Machine-learning estimates, not calculations

At the ML-estimated r2SCAN level, interstitial Ta diffusion in zinc telluride (ZnTe) (space group F4̄3m, #216) (zinc-blende, charge state +4) shows a migration barrier of 1.72 eV.

At the ML-estimated r2SCAN level, P-vacancy-assisted migration of P-site Cl in indium phosphide (InP) (space group F4̄3m, #216) (zinc-blende, charge state +3) shows a migration barrier of 2.16 eV.

According to ML-r2SCAN, interstitial vanadium diffusion in yttrium oxide (Y₂O₃) (space group Ia3̄, #206) (bixbyite, charge state +1) has a migration barrier of 1.7 eV.

At the surrogate r2SCAN level, Si-vacancy-assisted migration of Si-site La in silicon (Si) (space group Fd3̄m, #227) (diamond-cubic, charge state +3) shows a migration barrier of 2.68 eV.

At the surrogate HSE06 level, interstitial Ti diffusion in gallium antimonide (GaSb) (space group F4̄3m, #216) (zinc-blende, charge state 0) shows a migration barrier of 1.18 eV.

According to ML-estimated r2SCAN, interstitial B diffusion in lanthanum aluminate (LaAlO₃) (space group R3̄c, #167) (rhombohedral, charge state -1) has a migration barrier of 1.85 eV.

At the surrogate HSE06 level, O-vacancy-assisted migration of O-site Se in hafnium oxide (HfO₂) (space group P2₁/c, #14) (monoclinic, charge state 0) shows a migration barrier of 3.29 eV.

At the ML-predicted HSE06 level, Cd migration by the interstitial mechanism in GaN (space group P63mc) (wurtzite, charge 0) shows a migration barrier of 0.79 eV.

At the ML-HSE06 level, O-vacancy-assisted migration of O-site Si in lanthanum oxide (La₂O₃) (space group P3̄m1, #164) (hexagonal, charge state +2) shows a migration barrier of 1.65 eV.

According to ML-estimated HSE06, Te migration by the vacancy mechanism in HfSiO4 (space group I41/amd) (zircon-type, on O's site, paired with a vacancy of O, charge +2) has a migration barrier of 3.52 eV.

According to estimated r2SCAN, interstitial P diffusion in tungsten disulfide (WS₂) (space group P6₃/mmc, #194) (bulk 2H, charge state +3) has a migration barrier of 1.27 eV.

At the ML-estimated r2SCAN level, Mn migration by the interstitial mechanism in ZnO (space group P63mc) (wurtzite, charge 0) shows a migration barrier of 0.55 eV.

At the ML-estimated r2SCAN level, interstitial Sr diffusion in silicon carbide (SiC) (space group P6₃mc, #186) (4H, charge state +2) shows a migration barrier of 2.34 eV.

According to ML-HSE06, interstitial Al diffusion in zinc sulfide (ZnS) (space group F4̄3m, #216) (zinc-blende, charge state -1) has a migration barrier of 1.02 eV.

At the estimated r2SCAN level, Ru migration by the interstitial mechanism in ZrO2 (space group P21/c) (monoclinic, charge +2) shows a migration barrier of 3.43 eV.

According to surrogate r2SCAN, interstitial Hf diffusion in tungsten diselenide (WSe₂) (space group P6₃/mmc, #194) (bulk 2H, charge state 0) has a migration barrier of 1.8 eV.

At the ML-HSE06 level, interstitial N diffusion in HZO (HfZrO₄) (space group Pc, #7) (ordered ferroelectric, charge state +1) shows a migration barrier of 1.49 eV.

According to estimated r2SCAN, Pd migration by the vacancy mechanism in TiN (space group Fm-3m) (rock-salt, on N's site, paired with a vacancy of N) has a migration barrier of 4.13 eV.

According to ML-predicted HSE06, interstitial P diffusion in disilicon dinitride oxide (Si₂N₂O) (space group Cmc2₁, #36) (orthorhombic, charge state +3) has a migration barrier of 1.49 eV.

At the ML-predicted r2SCAN level, interstitial W diffusion in lithium tantalate (LiTaO₃) (space group R3c, #161) (rhombohedral, charge state +2) shows a migration barrier of 2.03 eV.

At the surrogate r2SCAN level, interstitial Hf diffusion in aluminum nitride (AlN) (space group P6₃mc, #186) (wurtzite, charge state +2) shows a migration barrier of 1.95 eV.

According to estimated r2SCAN, Ca migration by the vacancy mechanism in CoSi2 (space group Fm-3m) (fluorite-type, on Si's site, paired with a vacancy of Si) has a migration barrier of 2.36 eV.

According to estimated r2SCAN, H migration by the vacancy mechanism in Mo (space group Im-3m) (bcc, on Mo's site, paired with a vacancy of Mo) has a migration barrier of 0.95 eV.

At the ML-r2SCAN level, In migration by the interstitial mechanism in ZnSe (space group F-43m) (zinc-blende, charge +3) shows a migration barrier of 1.29 eV.